Estimates for ideal, clean interfaces

With estimated r2SCAN+rVV10, we obtain for P4/mmm MnGa(001) on P42/mnm SnO2(101) (remark: this method failed a lab check: work of separation) a work per unit area to separate the interface into two free surfaces of 3.37 J/m^2.
With estimated r2SCAN+rVV10, we obtain for tetragonal TiGa3(112) on top of tetragonal Mo2N(100) a work per unit area to separate the interface into two free surfaces of 2.95 J/m^2.
Calculations on orthorhombic HfSi(210) on top of orthorhombic Sr3GeO(010) with estimated r2SCAN+rVV10 (remark: this method failed a lab check: work of separation) yield a work per unit area to separate the interface into two free surfaces of 1.37 J/m^2.
With estimated r2SCAN+rVV10, we obtain for cubic CoGa(111) on top of trigonal Ta2N(0001) a work per unit area to separate the interface into two free surfaces of 5.26 J/m^2.
Calculations on tetragonal KrF2(101) on top of orthorhombic BaNb2O6(001) with estimated r2SCAN+rVV10 yield a work per unit area to separate the interface into two free surfaces of 0.76 J/m^2.
With estimated r2SCAN+rVV10, we obtain for tetragonal Ti3Ge(110) on top of rhombohedral Ga2O3(01-12) (remark: this method failed a lab check: work of separation) a work per unit area to separate the interface into two free surfaces of 3.11 J/m^2.
With estimated r2SCAN+rVV10, we obtain for cubic LaSn3(111) on top of rhombohedral RbHoS2(0001) (remark: this method failed a lab check: work of separation) a work per unit area to separate the interface into two free surfaces of 0.24 J/m^2.
With estimated r2SCAN+rVV10, we obtain for Im-3m Na(100) on P4/mmm CuAu(110) a work per unit area to separate the interface into two free surfaces of 1.43 J/m^2.